Estimated by a model fitted to DFT

Q: What does ML-estimated HSE give for a defect pair of F in an interstitial position and vanadium in an interstitial position in β-Ga2O3 in C2/m?
A: The Eb for (F_i-vanadium_i)^{2+} from F_i^{1-} + vanadium_i^{3+} (isolated defects minus complex) is 1.62 eV.

Q: What does estimated HSE06 give for the nearest-neighbour pair of Au on the Si sublattice and one Co atom in an interstitial position in silicon?
A: The neutral binding energy is 1.45 eV.

Task: estimate the ML-predicted HSE06 result for the F_O-P_O complex in HfSiO4 in I41/amd.
Answer: binding energy of the +1 complex 0.42 eV

Task: estimate the ML-estimated HSE06 result for the first-neighbour pair formed by one C atom in place of a host Si atom and Mg substituting for Si in β-Si3N4.
Answer: binding energy for all-neutral constituents 1.6 eV

Q: What does ML-estimated HSE06 give for interstitial H paired with a Na interstitial in tetragonal rutile SnO2?
A: The charge-conserving binding energy for H_i(+1) + Na_i(+1) → H_i–Na_i(+2) is -0.23 eV.

Q: What does ML-HSE06 give for P on S's site next to interstitial N in 2H-MoS2?
A: The binding energy (positive if they attract) (between neutral defects) is 1.94 eV.

Task: estimate the surrogate HSE06 result for F on P's site next to Re on Ga's site in zinc-blende GaP in F-43m.
Answer: complex binding energy, F_P(-1) + Re_Ga(-1) → F_P–Re_Ga(-2) 1.12 eV

Q: What does surrogate HSE06 give for the C_Si-F_C complex in 3C-SiC?
A: The binding energy associated with C_Si(0) + F_C(+1) + e⁻ → C_Si–F_C(0) is 1.95 eV.

Task: estimate the surrogate HSE06 result for substitutional P on the Ge site immediately neighbouring the S-on-Ge substitution in diamond-cubic Ge in Fd-3m.
Answer: binding energy (positive if they attract) (Fermi level at the valence band's top) 0.17 eV

Q: What does surrogate HSE06 give for substitutional Mo on the Hf site directly beside Lu at a site normally held by Hf in polar orthorhombic HfO2?
A: The binding energy, neutral complex from neutral partners is 2.88 eV.

Task: estimate the ML-HSE06 result for F occupying one As site as a nearest neighbour of F substituting for As in zinc-blende BAs.
Answer: neutral-state association energy 1.67 eV

Q: What does ML-HSE06 give for the first-neighbour pair formed by a single Cl atom replacing O and the N-on-O substitution in ceria (CeO2)?
A: The binding energy of the +4 complex is 0.28 eV.

Task: estimate the surrogate HSE06 result for Be on Ga's site next to W on Ga's site in zinc-blende GaSb.
Answer: binding energy associated with Be_Ga(-1) + W_Ga(+1) → Be_Ga–W_Ga(0) 0.22 eV

Q: What does ML-HSE06 give for a defect pair of vanadium in an interstitial position and C incorporated on the Zr sublattice in monoclinic zirconium oxide?
A: The E_b for C_Zr^2- + vanadium_i^+ → (C_Zr-vanadium_i)^- (isolated defects minus complex) is 3.01 eV.

Q: What does ML-HSE06 give for the oxygen vacancy beside beryllium substituting for indium in bixbyite In2O3 in Ia-3?
A: The Fermi-level-dependent binding energy at mid-gap is 1.74 eV.

Q: What does estimated HSE06 give for Mn on Ga's site next to Y on Ga's site in wurtzite GaN?
A: The binding energy (positive if they attract) (between neutral defects) is 0.24 eV.

Task: estimate the ML-estimated HSE06 result for the B_Si-C_Ge pair in zinc-blende SiGe in F-43m (an ordered alloy).
Answer: binding energy (positive if they attract) (B_Si(-1) + C_Ge(0) → B_Si–C_Ge(-1)) -0.48 eV

Q: What does ML-HSE06 give for the Si_Zn-F_i pair in wurtzite ZnO in P63mc?
A: The binding energy (Fermi level at mid-gap) is 1.07 eV.

Q: What does ML-predicted HSE06 give for Cd substituting for Al paired with the N vacancy in wurtzite AlN in P63mc?
A: The binding energy of the pair in charge state +2 is 2.65 eV.

Q: What does ML-predicted hybrid DFT (HSE06) give for a defect pair of vanadium at an interstitial site and an In dopant on an Al site in α-Al₂O₃?
A: The binding energy (positive if they attract) (In_Al(0) + vanadium_i(0) → In_Al–vanadium_i(0)) is 0.67 eV.

Task: estimate the surrogate HSE06 result for an extra Co atom between lattice sites with an interstitial Zn atom as its nearest neighbour in ZnTe in F-43m.
Answer: binding energy (attraction positive) for Co_i(+1) + Zn_i(0) → Co_i–Zn_i(+1) 0.41 eV

Q: What does surrogate HSE06 give for Zr on the Ge sublattice with one C atom in place of a host Ge atom as its nearest neighbour in hexagonal GeO2?
A: The binding energy (Fermi level at the host's own trapped hole's level) is 0.64 eV.

Q: What does surrogate HSE06 give for Na on Hf's site next to Si on Hf's site in Hf0.5Zr0.5O2 in hafnia's polar orthorhombic form, with Hf and Zr in alternate (001) planes?
A: The binding energy, neutral complex from neutral partners is 1.41 eV.

Q: What does ML-predicted HSE06 give for a Re atom occupying a W site beside Cu on the W site in bulk 2H-WSe2?
A: The stabilization energy of the pair in Cu_W(-2) + Re_W(+1) → Cu_W–Re_W(-1) is 0.97 eV.

Task: estimate the ML-estimated HSE06 result for the V_Si-H_i pair in Si2N2O in Cmc21.
Answer: binding energy of the complex formed via v_Si(-2) + H_i(+1) → v_Si–H_i(-1) 3.95 eV

Q: What does estimated HSE06 give for Na substituting for Si paired with Sc substituting for Si in α-quartz SiO2?
A: The binding energy for all-neutral constituents is 2.41 eV.

Q: What does ML-predicted HSE06 give for the Sc_Be-Li_i pair in wurtzite BeO in P63mc?
A: The binding energy (attraction positive) for Sc_Be(+1) + Li_i(+1) → Sc_Be–Li_i(+2) is -0.7 eV.

Task: estimate the estimated HSE06 result for the F_N-Ti_B pair in BN in F-43m.
Answer: stabilization energy of the pair in F_N(0) + Ti_B(-1) → F_N–Ti_B(-1) 2.99 eV

Task: estimate the ML-predicted HSE06 result for a nearest-neighbor pair of a Ba atom occupying a Mg site and B on the Mg site in rock-salt MgO.
Answer: pair binding energy (B_Mg(0) + Ba_Mg(0) → B_Mg–Ba_Mg(0)) 0.77 eV

Q: What does ML-estimated HSE06 give for Si in place of one Al atom paired with substitutional Sn on the Al sublattice in rhombohedral LaAlO3?
A: The binding energy (positive if they attract) (between neutral defects) is 0.16 eV.

Task: estimate the estimated HSE06 result for Ca on Zn's site next to K on Ga's site in InGaZnO4 in P2/m (an ordered alloy).
Answer: binding energy for E_F pinned at the conduction band's bottom 0.05 eV

Task: estimate the surrogate HSE06 result for one P atom in place of a host Sc atom paired with one Al atom in place of a host Sc atom at nearest-neighbour distance in bixbyite Sc2O3.
Answer: binding energy with the Fermi level at mid-gap 0.53 eV